Estimated by a model fitted to DFT

## HfO2 in Pca21, palladium migration by the interstitial mechanism, polar orthorhombic, charge +2
ML-estimated HSE06 results
migration energy: 2.67 eV